ML estimates for known or invented materials (not first-principles results).

We ran ML-HSE06 + SOC on the Al0.5In0.5As/Ga0.5Al0.5Sb heterojunction on a (001) GaSb substrate (remark: this method failed a lab check) and found that its conduction band discontinuity ΔE_c (positive if higher in Al0.5Ga0.5Sb) is 0.73 eV.
We ran ML-HSE06 + SOC on Si0.65625Ge0.3125Sn0.03125/GaAs on GaAs(001) (remark: this method failed a lab check) and found that its conduction band discontinuity ΔE_c (positive if higher in GaAs) is 0.32 eV.